Estimates from a network trained on simulations for possibly hypothetical materials:

Within ML-r2SCAN+rVV10 and r2SCAN, MgBeTe2 (Cm, #8) is found to have a maximum thickness-mode electromechanical coupling coefficient k_t² of 0.2 %.